Machine-learning estimates, not calculations

film of Ta₂Se₃ (101̄) on PrH₂ (110); ML-r2SCAN+rVV10; work of separation W_sep: 1.2 J m-2
film of Ti₃O (0001) on P (010); ML-r2SCAN+rVV10 (remark: this method failed a lab check: work of separation); work of separation W_sep: 3.33 J m-2
film of HfPdSn (110) on AlSb (110); ML-r2SCAN+rVV10; work of separation W_sep: 2.32 J m-2
film of IrGe (011) on PtGe (001); ML-r2SCAN+rVV10; work of separation W_sep: 3.09 J m-2
film of TaO₂ (101) on Na (111); ML-r2SCAN+rVV10; work of separation W_sep: 0.9 J m-2
I41md NbP(103) on P-62m TaN(10-10); ML-r2SCAN+rVV10; work of separation W_sep: 3.08 J m-2
film of Ti₅Al₂C₃ (0001) on LiTl (100); ML-r2SCAN+rVV10; work of separation W_sep: 2.57 J m-2
film of SrO (100) on CaWO₄ (001); ML-r2SCAN+rVV10; work of separation W_sep: 0.71 J m-2
film of Ti₂GaC (0001) on Pb (111); ML-r2SCAN+rVV10; work of separation W_sep: 2.68 J m-2
film of TaIr₃ (100) on PdGe (101); ML-r2SCAN+rVV10; work of separation W_sep: 3.98 J m-2
Pnnm Zr2Se(010) on R-3m PtCoO2(0001); ML-r2SCAN+rVV10; work of separation W_sep: 5.87 J m-2
Pm-3m ScPt3(111) on Fd-3m LaRh2(111); ML-r2SCAN+rVV10; work of separation W_sep: 3.61 J m-2
film of K₂PtCl₆ (110) on Sr₂Nb₂O₇ (010); ML-r2SCAN+rVV10; work of separation W_sep: 0.25 J m-2
film of Fe (100) on tetragonal YSi₂ (101); ML-r2SCAN+rVV10; work of separation W_sep: 4.12 J m-2
film of Tb (101̄0) on LaZn₅ (101̄0); ML-r2SCAN+rVV10; work of separation W_sep: 2.7 J m-2
film of Cs₂PtC₂ (101̄0) on InN (101̄0); ML-r2SCAN+rVV10; work of separation W_sep: 0.63 J m-2